Surrogate-model predictions

estimated r²SCAN+rVV10 gives a film of orthorhombic Y$_{4}$C$_{5}$(010) on rhombohedral SrSn$_{2}$As$_{2}$(0001) a work per unit area to separate the interface into two free surfaces of 1.24 J/m2.

estimated r²SCAN+rVV10 gives Pmmn CuTe(001) on P63/mmc Ru(10-10) a work per unit area to separate the interface into two free surfaces of 2.06 J/m2.

estimated r²SCAN+rVV10 gives a film of tetragonal Mo$_{5}$Si$_{3}$(100) on TiAl3-type NbGa$_{3}$(101) a work per unit area to separate the interface into two free surfaces of 3.7 J/m2.

estimated r²SCAN+rVV10 gives a film of ilmenite-type CaSnO$_{3}$(10$\bar{1}$4) on orthorhombic perovskite YScO$_{3}$(100) a work per unit area to separate the interface into two free surfaces of 2.31 J/m2.